Machine-learning estimates, not calculations

## P-3m1 Co2AlSi2 (11-20)/Pbam Y4C5 (010) interface
estimated r2SCAN+rVV10 results
work of separation: 2.65 J/m²

## I41/amd YSi2 (001)/P42/mnm IrO2 (110) interface
estimated r2SCAN+rVV10 results
work of separation: 3.42 J/m²

## Pnma Cr3C2 (001)/Pnma Co2Si (100) interface
estimated r2SCAN+rVV10 results
work of separation: 5.07 J/m²

## Cmcm BaPd (010)/P4/mmm MnPt (001) interface
estimated r2SCAN+rVV10 results
work of separation: 1.8 J/m²

## Ta (110)/polar orthorhombic hafnia-structured HfO2 (100)
estimated r2SCAN+rVV10 results
remark: this method failed a lab check: a work of adhesion's change between two substrates
work of separation: 2.53 J/m²

## Pm-3m ScPt3 (111)/P42/mnm MoO2 (100) interface
estimated r2SCAN+rVV10 results
work of separation: 2.11 J/m²

## Fm-3m Co2MnGa (100)/F-43m VFeSb (100) interface
estimated r2SCAN+rVV10 results
remark: this method failed a lab check: work of separation
work of separation: 3.95 J/m²

## P4/mbm Mo3B2(201) on Imm2 Cu2GeTe3(010)
estimated r2SCAN+rVV10 results
work of separation: 2.23 J/m²